About these data: all values are estimated by a machine-learned model of the named method and are neither calculated nor measured. Some random noise has been added.

Here the relaxed separation work (lower of the values for leaving the impurity on the film or on the substrate) for a layer of Mo(110) on a substrate of rock salt-type LiF(001) with Al at a coverage of 0.89 ML sandwiched between them (remark: not checked against measurements) is given by estimated r2SCAN as 0.3 J/m2.
Checked the estimated r2SCAN+rVV10 impurity-modified work of separation for the interface between RuAl(110) and In2O3(110) (bixbyite type) containing 12.4 atoms of S per square nanometre (remark: this method failed a lab check: a work of adhesion's change between two substrates) and got 0.63 J/m2.
The entry for Ru(0001) deposited over 3/4 ML of Cl on rock salt-type LiF(001) (remark: not checked against measurements) records the estimated r2SCAN relaxed work of adhesion as about 0.04 J/m2.
For the relaxed work of separation of AgMg(110) on TiSi-ended Mn5Si3-type Ti5Si3(10-11) with P at 8.2 atoms per nm² trapped beneath the film (remark: this method has passed no lab check, and failed one on pairs that react), estimated r2SCAN+rVV10 yields about 1.4 J/m2.
The estimated r2SCAN+rVV10 data give the interfacial work of separation (both surfaces relaxed, impurity retained by the one that binds it more strongly) for an interface holding a sheet density of 1.8e14 H atoms per cm² between Pb(111) and rock salt-type NaCl(110) (remark: this method failed a lab check: a work of adhesion's change between two substrates) as 0.2 J/m2.
Applied to the Bi(0001)/ruthenium diboride-type RuB2(110) boundary decorated with 7.6e14 P atoms per square centimetre (remark: this method has passed no lab check, and failed one on pairs that react), estimated r2SCAN+rVV10 gives the relaxed work of separation (cost per unit area of detaching the film, with the impurity on the more favourable face) as 0.62 J/m2.
When an overlayer of Ag(001) on delafossite-type PdCoO2(01-12) with Mg impurities at 8.1e14 cm⁻² at the buried interface (remark: this method has passed no lab check, and failed one on pairs that react) is treated with estimated r2SCAN+rVV10, the work of separation after relaxation is 2.0 J/m2.
The estimated r2SCAN value of the work of separation after relaxation for Tl(0001) on rock salt-type KBr(001) with 1.3e15 P atoms per square centimetre where the two meet (remark: not checked against measurements) is about 0.05 J/m2.
Our estimated r2SCAN+rVV10 estimate of the relaxed separation energy per unit area for Au(111) on pseudobrookite-type Ta3N5(011) with 7.1 atoms/nm² of Cl between them (remark: this method failed its lab check) is 1.0 J/m2.
The entry for the interface between Sb(0001) and ζ-Fe2N-type W2C(111) containing H at 10.2 atoms per nm² (remark: not checked against measurements) records the estimated r2SCAN relaxed film-substrate work of separation as 0.4 J/m2.
In this work, the relaxed adhesion energy (work per area to split the interface, minimized over which surface keeps the impurity) for a layer of TiN(001) on a substrate of TaN(001) (rock salt type) with an amount of F equivalent to 0.56 ML sandwiched between them (remark: not checked against measurements) at the estimated r2SCAN level is 0.42 J/m2.
With the estimated r2SCAN+rVV10 functional, the film-substrate work of separation (including relaxation, with the impurity remaining on the surface where it is more stable) for Cd(0001) on B-ended CuAl2-type Ta2B(001) with an amount of O equivalent to 1/2 ML where the two meet (remark: this method has passed no lab check, and failed one on pairs that react) works out to 0.9 J/m2.
Next is TiAl(101) in contact with Al-ended 211 MAX-type V2AlC(0001) across an interface containing H at 3.0 atoms per nm² (remark: not checked against measurements), where estimated r2SCAN puts the work of separation at 2.4 J/m2.
Method: estimated r2SCAN; property: impurity-modified work of separation; structure: the Pt(001)/monoclinic tungsten trioxide-type WO3(010) stack with Cl at an areal density of 7.2 nm^-2 between the layers (remark: not checked against measurements); value: 0.10 J/m2.
